Neural-network predictions for materials that may not exist (not calculations):

Calculations on WLi2Se4 in bilayer form with ML-r²SCAN+rVV10 (remark: this method failed a lab check) yield a reversible work of separation per unit interface area of 0.212 J/m^2.
Calculations on an amorphous SiO2–HfO2 dielectric stack incorporating a layer of Ta–Pm–O with cation fractions of 75% Ta and 25% Pm with ML-r2SCAN (remark: a learned potential made the glass; this method failed a lab check; the HfO2 is largely crystalline) yield a ΔV_th of -0.214 V.
Calculations on TaIr3/In2AsP (110) with ML-r²SCAN with HSE06 band edges (remark: this method failed a lab check) yield a barrier height Φ_Bn of -0.08 eV.
Calculations on a crystalline HfC/amorphous SiO2 stack with ML-r2SCAN (remark: a learned potential made the glass) yield a work of separation with slabs frozen at the interface geometry of 1.02 J/m^2.